Surrogate-model predictions

CaI2(0001) [P-3m1]/BeSiN2(010) [Pna2_1] was studied in ML-predicted r²SCAN+rVV10, where its work of separation equals 0.26 J/m². Within ML-predicted r²SCAN+rVV10, ZrTe2(0001) [P-3m1]/Ag2GeS3(100) [Cmc2_1] (remark: this method failed a lab check: work of separation) is found to have a work of separation of 0.28 J/m². C2/c Pd5B2(100) on Pnma LaRhO3(110) was studied in ML-predicted r²SCAN+rVV10 (remark: this method failed a lab check: work of separation), where its work of separation equals 2.39 J/m². Within ML-predicted r²SCAN+rVV10, V3Si(110) [Pm-3n]/Pt2Ge(10-10) [P-62m] is found to have a work of separation of 5.2 J/m². Within ML-predicted r²SCAN+rVV10, ZrGe(001) [Pnma]/CuAu(110) [P4/mmm] is found to have a work of separation of 2.44 J/m². Within ML-predicted r²SCAN+rVV10, Pnnm CaBr2(100) on C2/m ZnV2O6(10-1) is found to have a work of separation of 0.39 J/m². ZrO2(111) [Fm-3m]/Tm2O2S(01-11) [P-3m1] was studied in ML-predicted r²SCAN+rVV10, where its work of separation equals 1.21 J/m². YSi2(10-11) [P6/mmm]/Ti2O(10-10) [P-3m1] was studied in ML-predicted r²SCAN+rVV10, where its work of separation equals 3.31 J/m². Within ML-predicted r²SCAN+rVV10, WC(11-20) [P-6m2]/PrB6(111) [Pm-3m] is found to have a work of separation of 3.41 J/m². SrSn(001) [Cmcm]/Ho(0001) [P6_3/mmc] was studied in ML-predicted r²SCAN+rVV10, where its work of separation equals 1.63 J/m². Within ML-predicted r²SCAN+rVV10, Cr5B3(001) [I4/mcm]/CuBr(100) [F-43m] (remark: this method failed a lab check: work of separation) is found to have a work of separation of 2.49 J/m². Within ML-predicted r²SCAN+rVV10, LaB6(111) [Pm-3m]/ThIr5(0001) [P6/mmm] is found to have a work of separation of 3.71 J/m². Within ML-predicted r²SCAN+rVV10, Pnma Ni2Si(001) on C2/m TaSb2(20-1) is found to have a work of separation of 2.24 J/m². Within ML-predicted r²SCAN+rVV10, CdGeAs2(100) [I-42d]/GeSe(001) [Pnma] is found to have a work of separation of 0.5 J/m². Within ML-predicted r²SCAN+rVV10, Ni3Se2(10-11) [R32]/V3B2(100) [P4/mbm] is found to have a work of separation of 3.46 J/m². Within ML-predicted r²SCAN+rVV10, Ti3Al(0001) [P6_3/mmc]/Nb2GaC(0001) [P6_3/mmc] is found to have a work of separation of 4.75 J/m².